# Predictions of a model fitted to DFT

| crystal | functional | remark | shift in threshold voltage [V] |
|---|---|---|---|
| SiO2/HfO2 (amorphous, oxide dipole layer with Ta/Ce = 50/50) | ML-r²SCAN | a learned potential made the glass; this method failed a lab check; the HfO2 is largely crystalline | -0.43 |